Mn2Cr sample notes — ML-estimated elastic constant C44 should be 90 GPa. Ni3Fe2Ga sample notes — ML-estimated elastic constant C44 should be 25 GPa.